BaSr$_2$AlO in P4/mmm, tetragonal; ML-r2SCAN+rVV10; estimated bandgap 0.00 eV
Ra(STiN)2 in C2/c; ML-r2SCAN (remark: without LO-TO splitting); maximum zone-center phonon frequency (no LO-TO splitting) 782 1/cm
amorphous Si41Al36B23 oxide; ML-r2SCAN (remark: a learned potential made the glass); static relative permittivity 4.85
TlMgAsO4·6H2O in Pmn21; ML-r2SCAN+rVV10; formation energy -1.30 eV/atom
Ga$_5$As$_3$Se$_3$ in Pmm2, orthorhombic, selenium-site vacancy; ML-DD-RSH-CAM (remark: further charges may be stable); (0/1-) defect level above the top of the valence band 1.22 eV
Hf2RhIrAs2 in Pm, Te on As's site, in the growth that favours it most; ML-r2SCAN with HSE06 band edges (remark: further charges may be stable); energy of defect formation with the Fermi level at the gap centre 0.25 eV
K$_3$RaMgH$_7$ in P$\bar{1}$, triclinic; ML-r2SCAN; formation energy -0.36 eV/atom
VMnPd$_6$ in P4/mmm, tetragonal; ML-r2SCAN; bare plasma frequency ω$_{pl}$ 3.65 eV
K$_4$Li$_4$Th$_3$ZrSe$_{12}$ in P2$_1$, monoclinic; ML-HSE06; estimated bandgap 2.57 eV
P4/nmm PrOCl(001) on top of P2$_1$3 RuGe(100); ML-r2SCAN+rVV10 with HSE06 band edges (remark: 4f levels left out); hole barrier from PrOCl into RuGe -3.39 eV
Se$_{39}$S$_{27}$Sb$_{20}$Ga$_{14}$ glass; ML-r2SCAN+D3 (remark: a learned potential made the glass); estimated E$_g$ excluding tail states 1.41 eV
Y$_2$GeTaN$_5$ in Cmc2$_1$, orthorhombic, thulium-for-tantalum substitution; ML-r2SCAN with HSE06 band edges (remark: further charges may be stable; 4f levels left out); (1+/0) defect level above the top of the valence band 0.11 eV
ordered W$_{0.5}$Mo$_{0.5}$S$_2$ in P$\bar{6}$m2, hexagonal, interstitial hydrogen atom; ML-DD-RSH-CAM (remark: further charges may be stable); (0/1-) defect level above the top of the valence band 1.27 eV
amorphous Sr53Cu27Y16Si4; ML-r2SCAN (remark: a learned potential made the glass; the modulus is about 15% above a fully relaxed glass's); elastic modulus 21.8 GPa
antimony in R$\bar{3}$m, rhombohedral, dilute Ir solute; ML-r2SCAN+rVV10; enthalpy of solution from the pure element 0.82 eV
Co$_2$AlGe$_2$ in Cmmm, orthorhombic; ML-r2SCAN; formation energy -0.13 eV/atom